TlIBr$_4$ in C2/c by ML-r²SCAN+rVV10 => predicted smallest direct gap 1.51 eV
ZrAuIn$_2$ in P$\bar{3}$m1 by ML-r²SCAN => N(E$_F$) 0.460 per eV per atom
Al$_3$Ag$_3$Te$_3$S$_4$ in Cc, absolute temperature 300 K by ML-r²SCAN => wave-like tunneling share of κ$_L$ in percent 17.7
LiZrSbO$_4$ in Imma by ML-r²SCAN shifted to the HSE06 gap => long-wavelength birefringence 0.109
ZnLiGeF$_5$ in C2/c by ML-r²SCAN => electron DOS mass m$_{de}$ 1.79 m0
BaNi$_6$P$_2$ in P4/mmm by ML-r²SCAN => r.m.s. Fermi speed 2.68 ×10⁵ m/s
CaTiCoP$_2$N$_2$O$_{14}$ in P$\bar{1}$ by ML-r²SCAN+U => electron DOS mass m$_{de}$ 15.6 m0
LiScCoSb in F$\bar{4}$3m by ML-r²SCAN => F$_{vib}$(50 K) 41.6 meV per atom
Ag$_2$SbGa$_8$ in C2/m by ML-r²SCAN => interband contribution to ε$_2$ at 1.5 eV 44.0
Ca3Mg2As2Te2 in P-3m1 by ML-HSE06 => predicted band gap with SOC 1.84 eV
Sc4Al2O in I4/mmm by ML-r²SCAN+rVV10 => magnetic moment per atom 0.001 μ_B/atom
Ti$_3$Au$_4$Al$_2$ in P$\bar{3}$m1 by ML-r²SCAN => localized surface plasmon resonance quality factor −ε$_1$/ε$_2$ at 633 nm 0.05
LaScO$_3$ in Cm by ML-HSE06 => birefringence Δn 0.045
Fm-3m Cu(110) on Fd-3m Ge(111), fit 2 by ML-r²SCAN+rVV10 => shortest interatomic distance across the interface 2.38 Å
C$_{12}$H$_{14}$ClNO$_2$S in P$\bar{1}$ by ML-r²SCAN+rVV10 => electron DOS mass m$_{de}$ 6.9 m0
Y$_5$Mg$_{16}$Sc$_{15}$Ir$_4$ in P4/mmm by ML-r²SCAN => D$_{calc}$ 4.07 g/cm^3